crystal; space group; case; functional; remark; result
non-crystalline (TiO2)0.802(Ta2O5)0.198; -; -; ML-r²SCAN+rVV10; a learned potential made the glass; E 108 GPa
monoclinic C6H5OF; P21, no. 4; absolute temperature 300 K; ML-r2SCAN; -; lattice contribution to thermal conductivity in the isotopically pure limit 1.63 W m-1 K-1
P63/mmc MnAs(10-11) on P4/nmm SnO(001); -; -; ML-r²SCAN+rVV10 with HSE06 band edges; this method failed a lab check; n-SBH -0.24 eV
Mo(110)–LaB6(111) interface; -; -; ML-r²SCAN+rVV10; this method failed a lab check; interfacial work of separation 3.20 J/m²
amorphous SiO2/HfO2 with an oxide layer of 75% Ag and 25% Zr; -; -; ML-r2SCAN; "a learned potential made the glass; this method failed a lab check; the HfO2 is largely crystalline"; Vt shift -0.843 V
monolayer h-BN on HfSiS; -; -; ML-r²SCAN+rVV10 with HSE06 band edges; this method failed a lab check; n-SBH 3.63 eV
non-crystalline (Al2O3)0.411(SiO2)0.45(Ta2O5)0.14; -; -; ML-r2SCAN; a learned potential made the glass; estimated gap with tail states 3.89 eV
monoclinic TlYNbO2; Cm, no. 8; (51-2) facet; ML-r2SCAN; -; specific surface energy 1.04 J/m²
non-crystalline (Ta2O5)0.37(TiO2)0.63; -; -; ML-r²SCAN+rVV10; a learned potential made the glass; formation energy per atom (E_form) -3.13 eV/atom
crystalline W3Cr gate electrode on a-Al2O3, interfacial oxygen 4.5 nm⁻²; -; -; ML-r2SCAN; "a learned potential made the glass; this method failed a lab check"; metal gate effective work function 4.49 eV
CaZr gate electrode on a-ZrO2, interfacial oxygen 7 nm⁻²; -; -; ML-r2SCAN; "a learned potential made the glass; this method failed a lab check"; metal gate effective work function 3.52 eV
rhombohedral LiCaH3; R3c, no. 161; -; ML-HSE06; -; estimated energy band gap 4.34 eV
orthorhombic La2BiSi2; Cmmm, no. 65; -; ML-r2SCAN; -; estimated energy band gap 0.00 eV
hexagonal ScMn2; P63/mmc, no. 194; (10-11) facet; ML-r2SCAN; -; workfunction 3.28 eV
tetragonal Sn(110)/rhombohedral B6P(0001) junction; -; -; ML-r²SCAN+rVV10; this method failed a lab check; interfacial work of separation 2.38 J/m²
orthorhombic Zr4PtSi4; Amm2, no. 38; (001) facet; ML-r2SCAN; -; workfunction 4.11 eV
bcc Hf; -; dilute-limit Bi incorporation; ML-r2SCAN; -; solution energy referenced to the solute's elemental chemical potential -0.33 eV
cubic Sc6Be8Ir8Mg7; Fm-3m, no. 225; (100) facet; ML-r2SCAN; -; workfunction 3.53 eV
amorphous Al65Mg35 oxide; -; -; ML-r²SCAN+rVV10; a learned potential made the glass; mass per unit volume 3.03 g/cc
orthorhombic Nb8O; Fmmm, no. 69; (011) facet; ML-r2SCAN; -; workfunction 3.76 eV
triclinic Ca7La8MgB8O32; P-1, no. 2; -; ML-HSE06; -; estimated energy band gap 5.97 eV
orthorhombic Zn2CSiN4; Pmc21, no. 26; -; ML-r2SCAN; -; ε∞ 4.37
a-Zr74Ca18B5P3 (at.%); -; -; ML-r2SCAN; a learned potential made the glass; formation energy per atom (E_form) 0.08 eV/atom
orthorhombic Au2CuSi4; Cmcm, no. 63; neutral vacant Cu site (Vac_Cu), under copper-rich conditions; ML-r2SCAN; -; formation enthalpy 0.98 eV
Ba9Sr17VO27; P3m1; -; ML-r²SCAN0; -; estimated energy band gap 3.29 eV
monoclinic BaSeF; C2/m, no. 12; -; ML-r²SCAN+rVV10; -; hole effective mass 2.31 mₑ
orthorhombic Th3Ni; Cmcm, no. 63; (101) facet; ML-r²SCAN+rVV10; -; workfunction 3.42 eV
hexagonal TlPa7O19; P-6c2, no. 188; interstitial Tl (Tl_i); ML-HSE06; further charges may be stable; ε(1+/0) − Ev 2.86 eV
hexagonal TaB2(10-11)/rhombohedral MgCN2(01-12) stack; -; -; ML-r²SCAN+rVV10 with HSE06 band edges; this method failed a lab check; n-SBH 2.34 eV
β-AlIn0.25Ga0.75O3/β-Al0.75In0.5Ga0.75O3 on β-Al0.5Ga1.5O3(001); -; -; an ML model of a dielectric-dependent hybrid with spin–orbit coupling; this method failed a lab check; VBM of β-AlIn0.25Ga0.75O3 relative to β-Al0.75In0.5Ga0.75O3 -0.29 eV
triclinic C16H12P2S2; P-1, no. 2; -; ML-r²SCAN+rVV10; -; B0 11.2 GPa
rhombohedral NaYZn(SO4)3; R3c, no. 161; (11-20) facet, from the bulk band edges; ML-r2SCAN; -; E_vac − E_VBM 8.53 eV